Estimated by a model fitted to DFT

1. monoclinic HfO2, Ta at a Hf site next to Ti replacing a Hf atom: ML-predicted HSE06 binding energy of the 0 complex 0.34 eV